Machine-learning estimates, not calculations

With estimated r2SCAN+rVV10, we obtain for Pnma Pt2Ge3(100) on 6H SiC(0001)B (remark: this method failed a lab check: work of separation) a work per unit area to separate the interface into two free surfaces of 3.3 J/m^2. With estimated r2SCAN+rVV10, we obtain for hexagonal AlB$_{2}$(0001) grown on tetragonal Fe$_{2}$B(001) a work per unit area to separate the interface into two free surfaces of 4.5 J/m^2. Calculations on cubic Fe(110) grown on ilmenite-type CaSnO$_{3}$(10-14) with estimated r2SCAN+rVV10 (remark: this method failed a lab check: work of separation) yield a work per unit area to separate the interface into two free surfaces of 2 J/m^2. With estimated r2SCAN+rVV10, we obtain for cubic SrHg(110) grown on cubic Rb$_{2}$Se(110) (remark: this method failed a lab check: work of separation) a work per unit area to separate the interface into two free surfaces of 0.7 J/m^2. With estimated r2SCAN+rVV10, we obtain for a film of Rh(111) on RuB$_{2}$(110) (remark: this method has passed no lab check, and failed one on pairs that react) a reversible work per unit area to separate the interface into two free surfaces of 4.5 J/m^2. With estimated r2SCAN+rVV10, we obtain for fcc Au(110) grown on hexagonal Zr$_{5}$Si$_{3}$(10-11) a work per unit area to separate the interface into two free surfaces of 3.6 J/m^2. Calculations on Fm-3m MnSe(100) on R-3m NaTmS2(10-14) with estimated r2SCAN+rVV10 yield a work per unit area to separate the interface into two free surfaces of 1.2 J/m^2. Calculations on cubic LuMg(100) grown on bcc Li(110) with estimated r2SCAN+rVV10 yield a work per unit area to separate the interface into two free surfaces of 1.4 J/m^2. Calculations on tetragonal Sn(101) grown on tetragonal CdGeAs$_{2}$(101) with estimated r2SCAN+rVV10 (remark: this method failed a lab check: work of separation) yield a work per unit area to separate the interface into two free surfaces of 0.7 J/m^2. With estimated r2SCAN+rVV10, we obtain for hexagonal Nb$_{3}$S$_{4}$(10-10) grown on cubic MgTe$_{2}$(100) (remark: this method failed a lab check: work of separation) a work per unit area to separate the interface into two free surfaces of 1.2 J/m^2. With estimated r2SCAN+rVV10, we obtain for tetragonal TiAlN$_{2}$(001) [rock salt (100)] grown on tetragonal BaZrN$_{2}$(001) (remark: this method failed a lab check: work of separation) a work per unit area to separate the interface into two free surfaces of 1.6 J/m^2. Calculations on cubic MnS(100) grown on cubic ScNiBi(110) with estimated r2SCAN+rVV10 yield a work per unit area to separate the interface into two free surfaces of 1.1 J/m^2. Calculations on cubic PdCu$_{3}$(100) grown on Pu2C3-type Y$_{2}$C$_{3}$(100) with estimated r2SCAN+rVV10 yield a work per unit area to separate the interface into two free surfaces of 2.6 J/m^2. With estimated r2SCAN+rVV10, we obtain for face-centered cubic Ni(111) grown on hexagonal YCu$_{5}$(0001) a work per unit area to separate the interface into two free surfaces of 3.9 J/m^2. With estimated r2SCAN+rVV10, we obtain for orthorhombic PtSi(011) grown on CaCu5-type ThIr$_{5}$(10-10) a work per unit area to separate the interface into two free surfaces of 3.4 J/m^2. With estimated r2SCAN+rVV10, we obtain for hexagonal MgB$_{2}$(0001) grown on cubic LaS(100) a work per unit area to separate the interface into two free surfaces of 2.7 J/m^2. With estimated r2SCAN+rVV10, we obtain for orthorhombic BaCl$_{2}$(100) grown on cubic Ca$_{3}$SnO(100) a work per unit area to separate the interface into two free surfaces of 0.6 J/m^2. Calculations on P41212 Ti5Si4(101) on P6/mmm AlB2(10-12) with estimated r2SCAN+rVV10 yield a work per unit area to separate the interface into two free surfaces of 3.4 J/m^2. With estimated r2SCAN+rVV10, we obtain for Pmmn Cu3Sn(001) on R32 Ni3S2(01-12) a work per unit area to separate the interface into two free surfaces of 1.9 J/m^2. Calculations on Fm-3m CaF2(111) on Fm-3m Li3Sb(100) with estimated r2SCAN+rVV10 yield a work per unit area to separate the interface into two free surfaces of 0.7 J/m^2. With estimated r2SCAN+rVV10, we obtain for orthorhombic BaPd(111) grown on hexagonal CuS(0001) a work per unit area to separate the interface into two free surfaces of 1.7 J/m^2. Calculations on face-centered cubic Ag(111) grown on cubic TbHg(100) with estimated r2SCAN+rVV10 yield a work per unit area to separate the interface into two free surfaces of 2.3 J/m^2. With estimated r2SCAN+rVV10, we obtain for P-6m2 MoC(10-10) on P-6m2 ZrTe(10-10) a work per unit area to separate the interface into two free surfaces of 0.6 J/m^2. With estimated r2SCAN+rVV10, we obtain for tetragonal VNi$_{3}$(001) grown on orthorhombic PdGe(101) a work per unit area to separate the interface into two free surfaces of 3.7 J/m^2.